tetragonal Au$_4$TiZn$_3$ (space group No. 139) was studied in ML-DFT-r2SCAN, where its bulk modulus −V(∂P/∂V) equals 139 GPa.
Within ML-DFT-r2SCAN, Rh3Ga8PrC2 (space group R3m, #160) is found to have a bulk modulus −V(∂P/∂V) of 129 GPa.
Within ML-DFT-r2SCAN, monoclinic FMoO$_4$Tl (space group No. 12) is found to have a bulk modulus −V(∂P/∂V) of 34 GPa.
orthorhombic Ag$_2$P$_5$Rb$_{13}$ (space group No. 63) was studied in ML-r²SCAN+rVV10, where its bulk modulus −V(∂P/∂V) equals 16 GPa.
Within ML-DFT-r2SCAN, tetragonal O$_4$PtSn (space group No. 109) is found to have a bulk modulus −V(∂P/∂V) of 223 GPa.
Within ML-DFT-r2SCAN, Ra2SnO4 (space group I4/mmm) is found to have a bulk modulus −V(∂P/∂V) of 101 GPa.
La5AsS4 (space group I4/mmm) was studied in ML-r²SCAN+rVV10, where its bulk modulus −V(∂P/∂V) equals 84 GPa.
Within ML-DFT-r2SCAN, BaCoN (space group Pnma) is found to have a bulk modulus −V(∂P/∂V) of 55 GPa.
cubic GaRhRuV (space group No. 216) was studied in ML-DFT-r2SCAN, where its bulk modulus −V(∂P/∂V) equals 239 GPa.
Within ML-DFT-r2SCAN, tetragonal CoNi$_6$V (space group No. 123) is found to have a bulk modulus −V(∂P/∂V) of 225 GPa.
Within ML-DFT-r2SCAN, tetragonal CaCoGe$_2$Ni (space group No. 119) is found to have a bulk modulus −V(∂P/∂V) of 93 GPa.
Within ML-DFT-r2SCAN, NaHgF3 (space group P213) is found to have a bulk modulus −V(∂P/∂V) of 54 GPa.
Within ML-r²SCAN+rVV10, orthorhombic C$_2$Hf$_4$SZn (space group No. 25) is found to have a bulk modulus −V(∂P/∂V) of 155 GPa.
Within ML-DFT-r2SCAN, tetragonal Ga$_2$NiPd$_4$Zn (space group No. 123) is found to have a bulk modulus −V(∂P/∂V) of 174 GPa.
Within ML-DFT-r2SCAN, hexagonal PtSc$_6$Sn$_2$ (space group No. 189) is found to have a bulk modulus −V(∂P/∂V) of 80 GPa.
YAgAsO (space group P21/c) was studied in ML-DFT-r2SCAN, where its bulk modulus −V(∂P/∂V) equals 78 GPa.
monoclinic Cs$_8$Mo$_6$O$_{24}$Sn (space group No. 12) was studied in ML-DFT-r2SCAN, where its bulk modulus −V(∂P/∂V) equals 24 GPa.
monoclinic Ca$_2$Ni$_2$Zn$_3$ (space group No. 12) was studied in ML-DFT-r2SCAN, where its bulk modulus −V(∂P/∂V) equals 63 GPa.
Li2CdGeTeS3 (space group Cm) was studied in ML-DFT-r2SCAN, where its bulk modulus −V(∂P/∂V) equals 38 GPa.
Within ML-DFT-r2SCAN, monoclinic CaMgO$_7$Si$_2$Sr (space group No. 4) is found to have a bulk modulus −V(∂P/∂V) of 87 GPa.
rhombohedral AlCa$_2$Pt$_3$ (space group No. 166) was studied in ML-DFT-r2SCAN, where its bulk modulus −V(∂P/∂V) equals 122 GPa.
Within ML-DFT-r2SCAN, hexagonal Ir$_2$RhSc$_3$Sn$_3$ (space group No. 189) is found to have a bulk modulus −V(∂P/∂V) of 135 GPa.
Within ML-DFT-r2SCAN, double perovskite HoO$_6$Sr$_2$Ta is found to have a bulk modulus −V(∂P/∂V) of 155 GPa.
Within ML-DFT-r2SCAN, monoclinic Ga$_7$La$_3$Li$_2$Pt$_8$ (space group No. 8) is found to have a bulk modulus −V(∂P/∂V) of 116 GPa.